Predictions of a model fitted to DFT (not simulated directly):

compound  space group  system  theory  remark  result
CaGe2O5  P-1  N on O's site  ML-r2SCAN with HSE06 band edges  further charges may be stable  ε(0/-) − E$_v$ 2.10 eV
CaCd$_3$(CO$_3$)$_4$  R32, No. 155  -  ML-r2SCAN+U  without LO-TO splitting  highest-frequency Γ mode without LO–TO splitting 1479 cm^-1
Y$_8$MgAgH$_2$  Immm, No. 71  -  ML-r²SCAN  -  shear modulus G 26.7 GPa
ordered Cd$_{0.75}$Zn$_{0.25}$Te  P-43m, No. 215  Gd$_{\mathrm{Zn}}$  ML-HSE  further charges may be stable; 4f levels left out  ε(+/0) − E$_v$ 1.73 eV
amorphous Co$_{63}$Ta$_{16}$B$_{21}$  -  -  ML-r²SCAN  a learned potential made the glass  mass density 10.64 g/cm³
Eu$_6$Hf$_2$Zr$_3$Si$_4$  Cc, No. 9  (110) surface plane  ML-r²SCAN  -  E$_{vac}$ − E$_F$ 2.64 eV
ZrTiVO$_6$  Pca2$_1$, No. 29  -  ML-r2SCAN+U  -  formation enthalpy -3.19 eV/atom
In$_{0.9375}$Al$_{0.0625}$As$_{0.5625}$P$_{0.4375}$/Cd$_{0.0625}$Zn$_{0.9375}$Te, strained to InAs$_{0.8125}$P$_{0.1875}$ (001)  -  -  ML-HSE06 + spin-orbit coupling  this method failed a lab check  valence band offset ΔE$_v$ (positive if lower in Zn$_{0.9375}$Cd$_{0.0625}$Te) -0.11 eV
amorphous Si$_{11}$Sb$_{23}$Se$_{56}$S$_{10}$  -  -  ML-r2SCAN+D3  a learned potential made the glass  ΔE$_{form}$ -0.27 eV/atom
CaSnF6(01-12) grown on BaNiO3(10-10)  -  -  ML-r2SCAN+rVV10 with HSE06 band edges  -  valence band offset ΔE$_v$ (positive if lower in BaNiO$_3$) -4.66 eV
Rh$_3$GaPd$_2$  P-62m, No. 189  (10-10) surface plane  ML-r²SCAN  -  E$_{vac}$ − E$_F$ 4.83 eV
TiMnSn$_2$Se$_3$S$_2$  P2$_1$, No. 4  -  ML-r2SCAN+rVV10  -  conduction-band effective mass 1.43 m_e
amorphous (TeO$_2$)$_{0.824}$(Bi$_2$O$_3$)$_{0.176}$  -  -  ML-r2SCAN+rVV10  a learned potential made the glass  mass density 6.49 g/cm³
BiTe$_2$  C2/m, No. 12  -  ML-r2SCAN+D4  -  bulk modulus 23.5 GPa
Zr$_2$Ge  P4/nmm, No. 129  -  ML-r2SCAN, quasi-harmonic to first order  -  r²SCAN orientation-averaged coefficient of linear thermal expansion at 300 K 7.7 ×10⁻⁶ K⁻¹
MgAl$_2$Cl$_8$  C2/c, No. 15  -  ML-r2SCAN+rVV10  -  formation enthalpy -1.91 eV/atom
Au(110)/InP(100) interface, lattice match 2  -  -  ML-r2SCAN+rVV10 with HSE06 band edges  this method failed a lab check  Schottky barrier to the conduction band 0.54 eV
Al$_{0.9375}$In$_{0.0625}$As/AlSb$_{0.25}$As$_{0.75}$, strained to GaAs (001)  -  -  ML-HSE06 + spin-orbit coupling  this method failed a lab check  conduction band offset ΔE$_c$ (positive if lower in In$_{0.0625}$Al$_{0.9375}$As) -0.08 eV
Hf3Mg9Al2Ga6N20  I4/mmm  (001) surface  ML-r²SCAN  -  E$_{vac}$ − E$_F$ 4.56 eV
amorphous (TiO$_2$)$_{0.925}$(Ta$_2$O$_5$)$_{0.075}$  -  -  ML-r2SCAN with HSE06's shift  a learned potential made the glass; this method failed a lab check  estimated optical band gap E$_g$ from the Tauc plot 4.05 eV
amorphous Ga$_{46}$Ge$_{17}$Te$_{37}$  -  -  ML-r2SCAN+rVV10  a learned potential made the glass  Young modulus 48.6 GPa
CrFe$_2$Pt$_9$  P4/mmm, No. 123  (001) surface plane  ML-r²SCAN  -  surface energy per unit area 2.12 J/m²
Be$_2$AlNi$_7$Pd  Pmc2$_1$, No. 26  -  ML-r²SCAN  -  formation enthalpy -0.28 eV/atom
Nd$_6$Zr$_3$Si$_6$Hg$_3$Sb$_{12}$N$_8$  P-42$_1$m, No. 113  -  ML-r²SCAN  -  ε(0) 23.7
amorphous (TiO$_2$)$_{0.883}$(Nb$_2$O$_5$)$_{0.117}$  -  -  ML-r2SCAN with HSE06's shift  a learned potential made the glass; this method failed a lab check  estimated optical band gap E$_g$ from the Tauc plot 4.02 eV
MgIn contact on 3C-SiC(001)  -  -  ML-r²SCAN  -  interfacial energy σ 1.71 J/m²
YTiGa  I4/mmm, No. 139  (001) surface plane  ML-r²SCAN  -  DFT-r2SCAN adsorption energy of atomic oxygen -1.88 eV
Ca$_{13}$La$_6$Ni$_{27}$  Cccm, No. 66  -  ML-r2SCAN+rVV10  -  estimated VBM–CBM gap 0.00 eV
amorphous As$_3$Sb$_{32}$Te$_{21}$Se$_{44}$  -  -  an ML model of a learned potential  -  mass density 5.37 g/cm³
BaTe$_6$  P2$_1$/m, No. 11  -  ML-r2SCAN+rVV10  without LO-TO splitting  highest-frequency Γ mode without LO–TO splitting 172 cm^-1
NiZnSn  P4/nmm, No. 129  -  ML-r²SCAN  -  free-carrier plasma frequency 6.59 eV
Ho$_9$HfAl$_9$  I4/mmm, No. 139  -  ML-r²SCAN  -  free-carrier plasma frequency 2.71 eV